cubic Ga₄BiAs₃ (P4̄3m, #215)
functional: ML-r2SCAN+rVV10
states at the Fermi level: 0.0079 per eV per atom

Mn2Pt5Ga (Cmmm)
functional: ML-r²SCAN
states at the Fermi level: 0.327 per eV per atom

tetragonal Ca₂Cu₃MgGe₄ (P4̄m2, #115)
functional: ML-r²SCAN
states at the Fermi level: 0.355 per eV per atom

YHf6Zn2 (Cm)
functional: ML-r²SCAN
states at the Fermi level: 0.74 per eV per atom

tetragonal LaCo₃Sn₃IrRh (I4mm, #107)
functional: ML-r²SCAN
states at the Fermi level: 0.414 per eV per atom

orthorhombic Ca₄PtAu₃ (Pmm2, #25)
functional: ML-r²SCAN
states at the Fermi level: 0.452 per eV per atom

tetragonal ZnNiAgSn₂ (P4/nmm, #129)
functional: ML-r²SCAN
states at the Fermi level: 0.340 per eV per atom

Sr8Zn2Ga (C2/m)
functional: ML-r²SCAN
states at the Fermi level: 0.656 per eV per atom

trigonal MgHg₄Te₅ (P3m1, #156)
functional: ML-r2SCAN+rVV10
states at the Fermi level: 0.0073 per eV per atom

tetragonal Pd₅ZnBi₂ (I4/mmm, #139)
functional: ML-r²SCAN
states at the Fermi level: 0.384 per eV per atom

monoclinic Ba₉La₃Hf₆Al₂Rh₁₁ (C2/m, #12)
functional: ML-r²SCAN
states at the Fermi level: 0.633 per eV per atom

Nb4WSe10 (Cmcm)
functional: ML-r2SCAN+rVV10
states at the Fermi level: 0.312 per eV per atom

Ti3Ga2P (P4132)
functional: ML-r²SCAN
states at the Fermi level: 0.639 per eV per atom

Ga2PtSb (P21/m)
functional: ML-r²SCAN
states at the Fermi level: 0.293 per eV per atom

La8MnCoCu7Ni7Ge16 (Cm)
functional: ML-r²SCAN
states at the Fermi level: 0.413 per eV per atom

orthorhombic Ac₇RuS₅ (Cmc2₁, #36)
functional: ML-r²SCAN
states at the Fermi level: 0.534 per eV per atom

tetragonal AuZr₅Zn₄ (P4/mmm, #123)
functional: ML-r²SCAN
states at the Fermi level: 0.490 per eV per atom

tetragonal SrY₄Al₅ (P4/mmm, #123)
functional: ML-r²SCAN
states at the Fermi level: 0.398 per eV per atom

orthorhombic HfNi₂ (Cmcm, #63)
functional: ML-r²SCAN
states at the Fermi level: 0.686 per eV per atom

orthorhombic CaY₅Al₆ (Immm, #71)
functional: ML-r²SCAN
states at the Fermi level: 0.355 per eV per atom

tetragonal Nd₄Gd₆Zn₅Rh₁₀ (P4/mbm, #127)
functional: ML-r²SCAN
states at the Fermi level: 0.411 per eV per atom

monoclinic Ba₂MgHf₂ (C2/m, #12)
functional: ML-r²SCAN
states at the Fermi level: 0.85 per eV per atom

monoclinic SrPdScTe₃ (P2₁/m, #11)
functional: ML-r2SCAN+rVV10
states at the Fermi level: 0.361 per eV per atom

In3Pt4Zn2 (C2/m)
functional: ML-r²SCAN
states at the Fermi level: 0.288 per eV per atom

orthorhombic WTaB (Pnma, #62)
functional: ML-r²SCAN
states at the Fermi level: 0.261 per eV per atom

trigonal Ca₂NiSnN (P3̄m1, #164)
functional: ML-r²SCAN
states at the Fermi level: 0.467 per eV per atom

Ba2Zn8Ge3Au3 (P4/mmm)
functional: ML-r²SCAN
states at the Fermi level: 0.268 per eV per atom

tetragonal La₂PdZn₃Al₄ (P4̄m2, #115)
functional: ML-r²SCAN
states at the Fermi level: 0.406 per eV per atom

tetragonal Pd₁₅ZrSn₄ (P4/mmm, #123)
functional: ML-r²SCAN
states at the Fermi level: 0.200 per eV per atom

SrNa5Se4 (Immm)
functional: ML-r²SCAN
states at the Fermi level: 0.371 per eV per atom

rhombohedral Sr₂Ru₃Pt (R3̄m, #166)
functional: ML-r²SCAN
states at the Fermi level: 0.691 per eV per atom

monoclinic TiWN₃ (C2/c, #15)
functional: ML-r²SCAN
states at the Fermi level: 0.261 per eV per atom